Calculated results with some random noise added

baddeleyite-type HfO2, (V_Hf–F_O) defect complex by approximate hybrid DFT (HSE06) (remark: the host may rearrange around F_O–v_Hf(-1); the host may rearrange around v_Hf(-2)) → E_b (energy cost of separating the pair) for F_O^{+} + V_Hf^{2-} -> (F_O–V_Hf)^{-} 0.6 eV